Properties predicted by machine learning for materials that may not exist.

the C2/c Ta6S (10-1)/F-43m YPtSb (110) interface was studied in ML-r²SCAN+rVV10, where its interfacial dipole shift equals 0.16 eV.
the C2/m CuAl (10-1)/Ia-3 Sc2O3 (100) interface was studied in ML-r²SCAN+rVV10, where its interfacial dipole shift equals 1.66 eV.
Within ML-r²SCAN+rVV10, the P4/mmm TiAl (101)/Cm AlGa3N4 (010) [wurtzite (11-20)] interface is found to have an interfacial dipole shift of 0.29 eV.
the R-3m KLuS2 (0001)/P63/mmc BN (0001) interface was studied in ML-r²SCAN+rVV10, where its interfacial dipole shift equals -0.07 eV.
Immm LiC(011) on Cmc21 Bi2SiO5(110) was studied in ML-r²SCAN+rVV10, where its interfacial dipole shift equals 0.33 eV.
I41md TaAs(103) on Pnma Sb2S3(100) was studied in ML-r²SCAN+rVV10, where its interfacial dipole shift equals 0.23 eV.
Within ML-r²SCAN+rVV10, the I41/amd TbPO4 (100)/I4/mmm Ca4Bi2O (001) interface is found to have an interfacial dipole shift of -0.10 eV.
Within ML-r²SCAN+rVV10, the Fd-3m MgAl2O4 (111)/Fd-3m MgAl2O4 (100) interface is found to have an interfacial dipole shift of -2.96 eV.
I-42d CuBSe2(110) on F-43m BAs(110) was studied in ML-r²SCAN+rVV10, where its interfacial dipole shift equals -0.42 eV.
Within ML-r²SCAN+rVV10, the F-43m AlSb (110)/Pnma BiCuS2 (100) interface is found to have an interfacial dipole shift of 0.29 eV.
Within ML-r²SCAN+rVV10, the Fm-3m ZrO2 (110)/P4/nmm SrHCl (001) interface, lattice match 2 is found to have an interfacial dipole shift of -0.11 eV.
I4/mcm Hf2Ge(101) on I-4 ZnAl2Se4(100) was studied in ML-r²SCAN+rVV10, where its interfacial dipole shift equals -1.79 eV.
the I41/amd Sn (100)/Pnma CsBaBr3 (010) interface was studied in ML-r²SCAN+rVV10, where its interfacial dipole shift equals 0.29 eV.
the I41/a SrZnF4 (001)/Fm-3m LiF (100) interface, lattice match 2 was studied in ML-r²SCAN+rVV10, where its interfacial dipole shift equals 0.54 eV.
Within ML-r²SCAN+rVV10, the Cmc21 Al4CO4 (010)/R-3m Bi2Te2S (0001) interface is found to have an interfacial dipole shift of 0.17 eV.
Within ML-r²SCAN+rVV10, the R-3 Ba2BiSbO6 (11-20)/P4/nmm AgLaOS (001) interface is found to have an interfacial dipole shift of -0.31 eV.
Im-3m Cs(110) on Pnnm RuAs2(001), fit 2 was studied in ML-r²SCAN+rVV10, where its interfacial dipole shift equals -2.74 eV.
the R-3m Al4C3 (0001)/P21/c Bi2O3 (010) interface was studied in ML-r²SCAN+rVV10, where its interfacial dipole shift equals 0.53 eV.
the P-3m1 NiTe2 (0001)/Fm-3m PbSe (110) interface was studied in ML-r²SCAN+rVV10, where its interfacial dipole shift equals 0.22 eV.
the R32 Ni3S2 (10-11)/P-1 CaGe2O5 (10-1) interface was studied in ML-r²SCAN+rVV10, where its interfacial dipole shift equals -0.15 eV.
the Pm-3m KTaO3 (110)/Fm-3m GeTe (110) interface, lattice match 2 was studied in ML-r²SCAN+rVV10, where its interfacial dipole shift equals -0.78 eV.
Within ML-r²SCAN+rVV10, R-3m CdCl2(0001) on Cmcm NaAlF4(010) is found to have an interfacial dipole shift of 0.00 eV.
Within ML-r²SCAN+rVV10, the Im-3m Nb (110)/Fd-3m P (111) interface is found to have an interfacial dipole shift of -0.02 eV.
Within ML-r²SCAN+rVV10, the Pm-3m KMgF3 (100)/Pnma PrScO3 (101) interface is found to have an interfacial dipole shift of 0.53 eV.
the P63/mmc TaS2 (0001)/R-3 In6WO12 (0001) interface was studied in ML-r²SCAN+rVV10, where its interfacial dipole shift equals -0.16 eV.
Pnma P2O5(100) on P-4m2 HgCdTe2(100) [zincblende (110)] was studied in ML-r²SCAN+rVV10, where its interfacial dipole shift equals -0.15 eV.
the R-3 ZnGeO3 (0001)/R-3c CaCO3 (0001) interface was studied in ML-r²SCAN+rVV10, where its interfacial dipole shift equals 0.55 eV.
P63mc ZnO(11-20) on P63/mmc FeTe(0001) was studied in ML-r²SCAN+rVV10, where its interfacial dipole shift equals 0.45 eV.
the P42/mnm TiO2 (110)/P3221 SiO2 (01-11) interface was studied in ML-r²SCAN+rVV10, where its interfacial dipole shift equals -1.85 eV.
the P-4m2 Ga2AsP (100) [zincblende (110)]/Pbca ZnSb (010) interface was studied in ML-r²SCAN+rVV10, where its interfacial dipole shift equals 0.27 eV.
Within ML-r²SCAN+rVV10, the P-3m1 Cs2PtC2 (10-10)/Pnma PbCl2 (001) interface is found to have an interfacial dipole shift of -1.83 eV.
the Pm-3m Sc3InN (100)/Immm Na2PtO2 (011) interface was studied in ML-r²SCAN+rVV10, where its interfacial dipole shift equals 2.49 eV.